Machine-learning estimates, not calculations

{"formula": "MgO(001) (rock salt structure)/Sr(001) interface", "xc": "surrogate r²SCAN+rVV10", "remark": "this method failed a lab check: a work of adhesion's change between two substrates", "interface separation energy [J/m²]": 0.24}
{"formula": "tetragonal K2MgH4(001)/cubic BaS(100) junction", "xc": "surrogate r²SCAN+rVV10", "work of separation per unit area [J/m²]": 0.27}
{"formula": "hexagonal ThNi2(10-10)/monoclinic As2Te3(001) junction", "xc": "surrogate r²SCAN+rVV10", "remark": "this method failed a lab check: work of separation", "work of separation per unit area [J/m²]": 3.28}
{"formula": "AgMg(110) on PtSi(011) (MnP structure)", "xc": "surrogate r²SCAN+rVV10", "remark": "this method has passed no lab check, and failed one on pairs that react", "interface separation energy [J/m²]": 2.24}